Neural-network predictions (not simulated directly).

bilayer Ta2PtS6 by ML-r2SCAN+rVV10 (remark: this method failed a lab check) -> work of separation 0.342 J m-2
ZnTe₂ bilayer by ML-r2SCAN+rVV10 (remark: this method failed a lab check) -> work of separation 0.349 J m-2
TlOI bilayer by ML-r2SCAN+rVV10 (remark: this method failed a lab check) -> work of separation 0.249 J m-2
GaBr₃ bilayer by ML-r2SCAN+rVV10 (remark: this method failed a lab check) -> work of separation 0.170 J m-2
YCl₃ bilayer by ML-r2SCAN+rVV10 (remark: this method failed a lab check) -> work of separation 0.149 J m-2
NaSnPO₃F(OH) bilayer by ML-r2SCAN+rVV10 (remark: this method failed a lab check) -> work of separation 0.565 J m-2
FeAl₂S₄ bilayer by ML-r2SCAN+rVV10 (remark: this method failed a lab check) -> work of separation 0.265 J m-2
TaTe₅ bilayer by ML-r2SCAN+rVV10 (remark: this method failed a lab check) -> work of separation 0.318 J m-2
bilayer HfTeSe4 by ML-r2SCAN+rVV10 (remark: this method failed a lab check) -> work of separation 0.276 J m-2
TaCoTe₂ bilayer by ML-r2SCAN+rVV10 (remark: this method failed a lab check) -> work of separation 0.372 J m-2
CdTe₂ bilayer by ML-r2SCAN+rVV10 (remark: this method failed a lab check) -> work of separation 0.372 J m-2
MnC₂N₂S₂ bilayer by ML-r2SCAN+rVV10 (remark: this method failed a lab check) -> work of separation 0.225 J m-2
MnPO₃Cl bilayer by ML-r2SCAN+rVV10 (remark: this method failed a lab check) -> work of separation 0.271 J m-2
CoSe₂Te bilayer by ML-r2SCAN+rVV10 (remark: this method failed a lab check) -> work of separation 0.603 J m-2
bilayer Ga2Te5 by ML-r2SCAN+rVV10 (remark: this method failed a lab check) -> work of separation 0.280 J m-2
AgAsSi₃ bilayer by ML-r2SCAN+rVV10 (remark: this method failed a lab check) -> work of separation 0.342 J m-2